Machine-learning estimates, not calculations

baddeleyite-type HfO2, Li substituting for Hf in the first coordination shell of Mg occupying one Hf site by ML-estimated HSE06 → binding energy for all-neutral constituents 1.12 eV
β-SiC, Bi at a C site beside substitutional B on the Si sublattice by ML-estimated HSE06 → complex binding energy for total charge +1 2.49 eV
monoclinic ZrO2, complex of a single P atom replacing Zr and one Be atom in an interstitial position at nearest-neighbour separation by surrogate HSE06 → binding energy when E_F lies at mid-gap 0.68 eV
monoclinic gallium oxide, complex of a vanadium interstitial and gallium-site iron by estimated HSE06 → pairing energy (Fe_Ga (q = 0) + vanadiumᵢ (q = +1) ⇌ (Fe_Ga-vanadiumᵢ) (q = +1), > 0 is attractive) 0.68 eV
bulk 2H-WSe2, nearest-neighbor pair of sodium on the tungsten site and a germanium atom occupying a tungsten site by ML-estimated HSE06 → pair binding energy (Ge_W(-1) + Na_W(-2) → Ge_W–Na_W(-3)) 0.03 eV
silicon, B_Si-Ga_Si complex by surrogate HSE06 → binding energy (positive if they attract) (between neutral defects) 0.2 eV
rock-salt MgO, Ca_Mg-C_i pair by ML-estimated HSE06 → binding energy (positive if they attract) (Ca_Mg(0) + C_i(-1) → Ca_Mg–C_i(-1)) 0.33 eV
molybdenite (MoS2) (space group P63/mmc), Be substituting for Mo next to Hf at a Mo site by estimated HSE06 → binding energy (positive if they attract) (between neutral defects) 0.89 eV